compound  space group  method  mh* (∥ c) [m₀]
Pb4Hf2Nb2O13  P1  ML-r²SCAN  1.26
orthorhombic Se₅Y₂Zr  Cmcm, #63  ML-r²SCAN+rVV10  0.32
monoclinic AgBr₅Cl₂Cs₂Cu₄  P2₁, #4  ML-r²SCAN+rVV10  6.8
Hf2I3F3  P-62m  ML-r²SCAN+rVV10  1.05
orthorhombic Ag₂Cs₂HfSe₄  C222, #21  ML-r²SCAN+rVV10  1.16
Ca3GaSb3  Cmce  ML-r²SCAN+rVV10  0.31
triclinic BeCl₂  P1, #1  ML-r²SCAN+rVV10  5.2
CsAuUS3  P-1  ML-r²SCAN+rVV10  4.6